According to ML-r2SCAN+rVV10, amorphous Al0.55Zr0.29B0.16Ox (remark: a learned potential made the glass) has a density of 3.83 g/cm³. At the ML-HSE06 + spin-orbit coupling level, triclinic Ga5SnSb3Te (space group #1) shows a mean electron effective mass of 0.057 m_e.